# Values estimated by a neural network

When Zn3Cd3Se4S2 (P3m1) (at 300 K) is calculated with ML-DFT (r2SCAN), the coherence contribution to lattice thermal conductivity in percent is 2.9.
We ran ML-r2SCAN+rVV10 on magnesium beryllium telluride (MgBeTe2) (P3m1) (at 300 K) and found that its coherence contribution to lattice thermal conductivity in percent is 0.0.
When K4Tl3ScO8 (R-3m) (at 300 K) is calculated with ML-DFT (r2SCAN), the coherence contribution to lattice thermal conductivity in percent is 13.0.
We ran ML-DFT (r2SCAN) on Ba2CaB6O12 (R-3) (at 300 K) and found that its coherence contribution to lattice thermal conductivity in percent is 15.5.
We ran ML-DFT (r2SCAN) on calcium thallium fluoride (Ca3TlF9) (P21/c) (at 300 K) and found that its coherence contribution to lattice thermal conductivity in percent is 45.4.
We ran ML-DFT (r2SCAN) on V2Pt3S8 (Pbam) (at 300 K) and found that its coherence contribution to lattice thermal conductivity in percent is 0.6.
When ordered Zn0.5Mg0.5F2 (P-31m) (at 300 K) is calculated with ML-r2SCAN+U, the coherence contribution to lattice thermal conductivity in percent is 7.5.
When Ba2Zn2As2O (C2/c) (at 300 K) is calculated with ML-DFT (r2SCAN), the coherence contribution to lattice thermal conductivity in percent is 7.4.
We ran ML-DFT (r2SCAN) on Ca5Al2Si2N8 (Pbcn) (at 300 K) and found that its coherence contribution to lattice thermal conductivity in percent is 16.2.
When lanthanum aluminum sulfide (La3AlS6) (Cmc21) (at 300 K) is calculated with ML-r2SCAN+rVV10, the coherence contribution to lattice thermal conductivity in percent is 5.9.
We ran ML-r2SCAN+rVV10 on lanthanum manganese titanium sulfide (La2MnTiS6) (P21/c) (at 300 K) and found that its coherence contribution to lattice thermal conductivity in percent is 22.9.
We ran ML-r2SCAN+U on ZnNiZrO4 (P4122) (at 300 K) and found that its coherence contribution to lattice thermal conductivity in percent is 6.6.
When PbTe2O8 (P-1) (at 300 K) is calculated with ML-r2SCAN+U+rVV10, the coherence contribution to lattice thermal conductivity in percent is 3.0.
When KFe(SeO4)2 (R3) (at 300 K) is calculated with ML-r2SCAN+U, the coherence contribution to lattice thermal conductivity in percent is 28.2.
We ran ML-DFT (r2SCAN) on Ba2Mg4Sn3O12 (Cm) (at 300 K) and found that its coherence contribution to lattice thermal conductivity in percent is 9.2.
We ran ML-r2SCAN+rVV10 on Tl2Sn2S5 (C2/c) (at 300 K) and found that its coherence contribution to lattice thermal conductivity in percent is 21.9.